Machine-learning estimates, not calculations

Crystal	Case	Theory	Result
ferroelectric orthorhombic HfO2	P(Hf)–Ti(Hf) center	estimated DFT-HSE06	pairing energy ((P(Hf)-Ti(Hf))²⁺ formed from P(Hf)⁺ + Ti(Hf)⁺, positive = bound) 0.49 eV
4H-SiC	N(Si)–Fe(i) center	ML-predicted DFT-HSE06	pairing energy ((N(Si)-Fe(i))²⁺ formed from N(Si)⁺ + Fe(i)⁺, positive = bound) 0.38 eV